Estimates from a network trained on simulations for possibly hypothetical materials (not calculations):

ML-r2SCAN+rVV10 gives C5H6ClCrNO3(010) surface in Cc (from the bulk band edges) an E_vac − E_VBM of 6.43 eV.
ML-hybrid DFT (HSE06) predicts that the (011) surface of SrCrP2S7 in P-1 (from the bulk band edges) has an E_vac − E_VBM of 6.27 eV.
ML-hybrid DFT (HSE06) predicts that In2SiTe3(010) surface in P-1 (from the bulk band edges) has an E_vac − E_VBM of 4.54 eV.
ML-DFT (r2SCAN) predicts that K3Li(SO4)2(0001) surface in P-3m1 (from the bulk band edges) has an E_vac − E_VBM of 5.60 eV.